Learned estimates of DFT results:

Within ML-r2SCAN+rVV10, amorphous Ca77Ta17Sr6 oxide (remark: a learned potential made the glass) is found to have a formation energy per atom (E_form) of -3.12 eV/atom.
amorphous Si34Te44S22 was studied in ML-r2SCAN+rVV10 (remark: a learned potential made the glass), where its formation energy per atom (E_form) equals -0.18 eV/atom.
Within ML-r2SCAN+rVV10, N26Si38Ti36 glass (density 2.467 g/cm³) (remark: a learned potential made the glass) is found to have a formation energy per atom (E_form) of -0.79 eV/atom.
Within ML-r2SCAN+rVV10, amorphous Ni oxynitride with 10% N (remark: a learned potential made the glass) is found to have a formation energy per atom (E_form) of -1.06 eV/atom.